Machine-learning estimates for known or invented materials

We ran ML-r2SCAN with hybrid band edges on a-Ca0.6Si0.4O1.02N0.25 on a GaN substrate (remark: a learned potential made the glass; this method failed a lab check) and found that its electron barrier height is 1.97 eV.
We ran ML-r2SCAN with hybrid band edges on a-Al0.8Si0.2O1.6 on an InGaAs2 substrate (remark: a learned potential made the glass; this method failed a lab check) and found that its electron barrier height is 3.46 eV.
When a-LuO0.33N0.78 on a 4H-SiC substrate is calculated with ML-r2SCAN with hybrid band edges (remark: a learned potential made the glass; this method failed a lab check), the electron barrier height is -0.61 eV.
When a-Nd0.6Sc0.4O1.29N0.14 on a Ge substrate is calculated with ML-r2SCAN with hybrid band edges (remark: a learned potential made the glass; this method failed a lab check; 4f levels left out), the electron barrier height is 2.31 eV.